Estimates, from a fitted model

Example 2.3. GeH5CI3N2 (Pm-3m) has an ML-estimated ionization energy of 5.62 electronvolts.